Machine-learning estimates, not calculations

| compound | theory | remark | work of separation W_sep [J/m²] |
|---|---|---|---|
| Ag(001) on WC-ended W2C(110) (ζ-Fe2N structure) | ML-predicted r2SCAN+rVV10 | this method has passed no lab check, and failed one on pairs that react | 2.37 |